Surrogate-model predictions

crystal  theory  remark  work of separation [J m-2]
P63/mmc Os(0001) on F-43m InP(111)B  ML-estimated r²SCAN+rVV10  this method failed a lab check: work of separation  3.39
Pm-3m TmTl(111) on Cmcm TlI(010)  ML-estimated r²SCAN+rVV10  this method failed a lab check: work of separation  1.14
fcc Pt(100)/cubic Ir(111)  ML-estimated r²SCAN+rVV10  -  4.69
tetragonal NbAs(103)/orthorhombic Ca2Si(011)  ML-estimated r²SCAN+rVV10  this method failed a lab check: work of separation  1.7
cubic ScPt3(111)/hexagonal Tb(0001)  ML-estimated r²SCAN+rVV10  -  4.02
tetragonal Co2B(110)/orthorhombic BaGeO3(001)  ML-estimated r²SCAN+rVV10  this method failed a lab check: work of separation  1.06
cubic LaPd3(110)/bcc V(110)  ML-estimated r²SCAN+rVV10  -  4.16
CuAu(101) on HfSi(210) (FeB structure)  ML-estimated r²SCAN+rVV10  this method has passed no lab check, and failed one on pairs that react  2.87
zinc-blende ZnTe(111)B/cubic CdS(111)A  ML-estimated r²SCAN+rVV10  -  1.26
fcc Cu(100)/trigonal CdAs2O6(10-10)  ML-estimated r²SCAN+rVV10  this method failed a lab check: work of separation  2.06
orthorhombic ScGe(010)/perovskite YScO3(100)  ML-estimated r²SCAN+rVV10  this method failed a lab check: work of separation  1.57
HfO2(001) [Pbca]/monoclinic TiS3(001)  ML-estimated r²SCAN+rVV10  -  0.27
NiAs-type RhTe(10-10)/tetragonal YSi2(001)  ML-estimated r²SCAN+rVV10  -  1.64
Ta-terminated TaB2(0001) with a Zn(0001) overlayer  ML-estimated r²SCAN+rVV10  this method has passed no lab check, and failed one on pairs that react  3.36
cubic ZrRh3(100)/orthorhombic InS(100)  ML-estimated r²SCAN+rVV10  this method failed a lab check: work of separation  2.38
β-K2SO4(001)/trigonal BaMg2Bi2(10-11)  ML-estimated r²SCAN+rVV10  -  0.45
B2 HoRh(100)/tetragonal CoGa3(001)  ML-estimated r²SCAN+rVV10  -  3.86
P63/mmc Ta3AlC2(0001) on Pm-3m YbPd(111)  ML-estimated r²SCAN+rVV10  -  3.62
hexagonal NbN(10-12)/tetragonal PrOCl(001)  ML-estimated r²SCAN+rVV10  this method failed a lab check: work of separation  0.98
WC-type MoP(0001)/tetragonal Ti2N(111)  ML-estimated r²SCAN+rVV10  -  4.94
rock-salt NdTe(100)/trigonal BeF2(10-11)  ML-estimated r²SCAN+rVV10  this method failed a lab check: work of separation  0.73
fcc Pt(110)/cubic Mo3Ga(100)  ML-estimated r²SCAN+rVV10  -  5.7
C49 ZrSi2(010)/cubic Sc3InN(110)  ML-estimated r²SCAN+rVV10  -  2.73
Pm-3m PbTiO3(110) on P4mm BaTiO3(110)  ML-estimated r²SCAN+rVV10  -  2.88